Machine-learning estimates, not calculations

* SiC (silicon carbide) (F-43m), vacancy-mediated Y diffusion on the Si sublattice, 3C, -1 charge state: ML-predicted DFT-r2SCAN migration barrier 4.59 eV